Properties predicted by machine learning for materials that may not exist (not simulated directly):

| compound | symmetry | case | method | remark | result |
|---|---|---|---|---|---|
| Y7PdSe5 (0 0 1) surface | Cmcm | - | ML-r2SCAN+rVV10 | - | work function φ 3.15 eV |
| nickel metasilicate (NiSiO3) | C2/m | neutral missing O atom, O-rich | ML-r2SCAN+rVV10 | - | energy of formation 5.32 eV |
| amorphous Si74Y18Sc8 oxide | - | - | ML-HSE06 | a learned potential made the glass | predicted band gap including tail states 5.88 eV |
| PNiAs4 | R-3m | - | ML-r²SCAN | - | formation energy from the elements -0.06 eV per atom |
| CuZn4S4Br | P213 | - | ML-r²SCAN | - | static dielectric constant κ 9.0 |
| PbCdF3 | Pnma | - | ML-HSE06 | - | predicted VBM–CBM gap 2.86 eV |
| CaCrO3 | Pnma | paired Ca-on-Cr and Cr-on-Ca antisites, charge: 0 | ML-r2SCAN+U | - | energy cost of swapping two nearby atoms 3.03 eV |
| AuCa/SiO2 interface | - | - | ML-r²SCAN | a learned potential made the glass; this method failed a lab check | effective work function (EWF) 3.07 eV |
| amorphous Ge22Ga15Te21Se42 | - | - | ML-r2SCAN+rVV10 | a learned potential made the glass | formation energy relative to the pure elements -0.25 eV per atom |
| Hf0.6Ba0.4O1.6 on top of GaN | - | - | ML-r2SCAN with hybrid band edges | a learned potential made the glass; this method failed a lab check | ΔE_c (Hf0.6Ba0.4O1.6 relative to GaN) 1.87 eV |
| La2InSbO7 | Imma | neutral In vacancy, In-rich | ML-r2SCAN+U | - | energy of formation 8.86 eV |
| rhombohedral LaCuO2(01-12)/cubic PbTiO3(100) stack | - | - | ML-r2SCAN+rVV10 with HSE06 band edges | - | valence band lineup (LaCuO2 measured from PbTiO3) 0.41 eV |